A fitted model's guesses for materials that may not exist:

Formula	Space group	Method	Result
Cs2LiScSb2	Ibam	ML-HSE06	estimated smallest valence-to-conduction band separation at the same k-point 1.68 eV
Cu3NbTeSe3	#160	ML-r²SCAN	highest zone-centre LO frequency 319 1/cm